ML-HSE06 with spin–orbit coupling gives Al0.1875Ga0.8125As/Al0.6875Ga0.3125As0.8125Sb0.1875 on Zn0.9375Cd0.0625Se(110) (remark: this method failed a lab check) a ΔEc (Al0.6875Ga0.3125As0.8125Sb0.1875 relative to Al0.1875Ga0.8125As) of 0.12 eV. ML-HSE06 with spin–orbit coupling predicts that the Al0.0625Ga0.9375As0.625P0.375/GaAsSb (Sb content 43.75%) heterojunction on GaP0.5625Sb0.4375(110) (remark: this method failed a lab check) has a ΔEc (GaAs0.5625Sb0.4375 relative to Al0.0625Ga0.9375As0.625P0.375) of 0.13 eV. ML-HSE06 with spin–orbit coupling predicts that the GaAsSb (Sb content 68.75%)/Al0.5625Ga0.4375As0.375Sb0.625 heterojunction on In0.25Ga0.75As(001) (remark: this method failed a lab check) has a ΔEc (Al0.5625Ga0.4375As0.375Sb0.625 relative to GaAs0.3125Sb0.6875) of 0.14 eV. ML-HSE06 with spin–orbit coupling predicts that the SiGe (Ge content 68.75%)/SiGe (Ge content 46.875%) heterojunction on Ge(001) (remark: this method failed a lab check) has a ΔEc (Si0.53125Ge0.46875 relative to Si0.3125Ge0.6875) of -0.23 eV. ML-HSE06 with spin–orbit coupling gives the AlAsSb (Sb content 37.5%)/InGaAs (In content 12.5%) heterojunction on Al0.375Ga0.625As(001) (remark: this method failed a lab check) a ΔEc (In0.125Ga0.875As relative to AlAs0.625Sb0.375) of -0.19 eV. ML-HSE06 with spin–orbit coupling predicts that the InP/In0.6875Ga0.3125As0.3125P0.6875 heterojunction on InP(110) (remark: this method failed a lab check) has a ΔEc (In0.6875Ga0.3125As0.3125P0.6875 relative to InP) of -0.14 eV. ML-HSE06 with spin–orbit coupling predicts that In0.75Ga0.25As/In0.9375Al0.0625As on InP(001) (remark: this method failed a lab check) has a ΔEc (In0.9375Al0.0625As relative to In0.75Ga0.25As) of 0.04 eV. ML-HSE06 with spin–orbit coupling predicts that the CdMgSe (Cd content 75%)/CdMgS (Cd content 43.75%) heterojunction on InP(001) (remark: this method failed a lab check) has a ΔEc (Cd0.4375Mg0.5625S relative to Cd0.75Mg0.25Se) of 0.52 eV. ML-HSE06 with spin–orbit coupling predicts that In0.0625Al0.0625Ga0.875Sb/In0.75Ga0.25As0.75Sb0.25 on Al0.375Ga0.625Sb(001) (remark: this method failed a lab check) has a ΔEc (In0.75Ga0.25As0.75Sb0.25 relative to In0.0625Al0.0625Ga0.875Sb) of -0.78 eV. ML-HSE06 with spin–orbit coupling gives InAs0.1875P0.8125/In0.8125Ga0.1875As0.25P0.75 on InP(001) (remark: this method failed a lab check) a ΔEc (In0.8125Ga0.1875As0.25P0.75 relative to InAs0.1875P0.8125) of 0.01 eV. ML-HSE06 with spin–orbit coupling gives the InAlP (In content 56.25%)/AlAs heterojunction on Si(001) (remark: this method failed a lab check) a ΔEc (AlAs relative to In0.5625Al0.4375P) of -0.04 eV. ML-HSE06 with spin–orbit coupling gives the InAlAs (In content 62.5%)/CdSeTe (Te content 50%) heterojunction on AlSb(001) (remark: this method failed a lab check) a ΔEc (CdSe0.5Te0.5 relative to In0.625Al0.375As) of 0.12 eV. ML-HSE06 with spin–orbit coupling predicts that the InAlAs (In content 75%)/Hg0.4375Mg0.5625S0.1875Se0.8125 heterojunction on InP(001) (remark: this method failed a lab check) has a ΔEc (Hg0.4375Mg0.5625S0.1875Se0.8125 relative to In0.75Al0.25As) of -0.16 eV. ML-HSE06 with spin–orbit coupling predicts that the InAlP (In content 56.25%)/SiGe (Ge content 9.375%) heterojunction on Si0.25Ge0.75(001) (remark: this method failed a lab check) has a ΔEc (Si0.90625Ge0.09375 relative to In0.5625Al0.4375P) of -0.64 eV. ML-HSE06 with spin–orbit coupling predicts that the InGaP (In content 50%)/InAsP (P content 6.25%) heterojunction on InAs(110) (remark: this method failed a lab check) has a ΔEc (InAs0.9375P0.0625 relative to In0.5Ga0.5P) of -0.20 eV. ML-HSE06 with spin–orbit coupling predicts that In0.25Ga0.75As0.75Sb0.25/AlAs on GaAs(001) (remark: this method failed a lab check) has a ΔEc (AlAs relative to In0.25Ga0.75As0.75Sb0.25) of 0.24 eV. ML-HSE06 with spin–orbit coupling predicts that Si0.84375Ge0.15625/Si0.34375Ge0.65625 on Si(001) (remark: this method failed a lab check) has a ΔEc (Si0.34375Ge0.65625 relative to Si0.84375Ge0.15625) of 0.19 eV. ML-HSE06 with spin–orbit coupling predicts that the In0.1875Ga0.8125As0.1875P0.8125/InGaAs (In content 56.25%) heterojunction on GaAs(001) (remark: this method failed a lab check) has a ΔEc (In0.5625Ga0.4375As relative to In0.1875Ga0.8125As0.1875P0.8125) of -0.65 eV. ML-HSE06 with spin–orbit coupling gives the SiGe (Ge content 28.125%)/In0.3125Ga0.6875P0.875Sb0.125 heterojunction on Si0.72Ge0.28(001) (remark: this method failed a lab check) a ΔEc (In0.3125Ga0.6875P0.875Sb0.125 relative to Si0.71875Ge0.28125) of 0.36 eV. ML-HSE06 with spin–orbit coupling predicts that Hg0.3125Mg0.6875S/Al0.8125Ga0.1875As on InAs(110) (remark: this method failed a lab check) has a ΔEc (Al0.8125Ga0.1875As relative to Hg0.3125Mg0.6875S) of 0.49 eV. ML-HSE06 with spin–orbit coupling predicts that GaSb/In0.25Al0.75As0.375Sb0.625 on In0.375Ga0.625Sb(001) (remark: this method failed a lab check) has a ΔEc (In0.25Al0.75As0.375Sb0.625 relative to GaSb) of 0.39 eV. ML-HSE06 with spin–orbit coupling predicts that Zn0.875Mg0.125Se0.9375Te0.0625/GaAs0.75Sb0.25 on In0.375Ga0.625P(001) (remark: this method failed a lab check) has a ΔEc (GaAs0.75Sb0.25 relative to Zn0.875Mg0.125Se0.9375Te0.0625) of -0.05 eV. ML-HSE06 with spin–orbit coupling gives the SiGe (Ge content 71.875%)/SiGe (Ge content 12.5%) heterojunction on GaAs(001) (remark: this method failed a lab check) a ΔEc (Si0.875Ge0.125 relative to Si0.28125Ge0.71875) of -0.55 eV. ML-HSE06 with spin–orbit coupling predicts that Al0.125Ga0.875As/GaAs0.9375Sb0.0625 on GaAs0.375P0.625(001) (remark: this method failed a lab check) has a ΔEc (GaAs0.9375Sb0.0625 relative to Al0.125Ga0.875As) of -0.11 eV.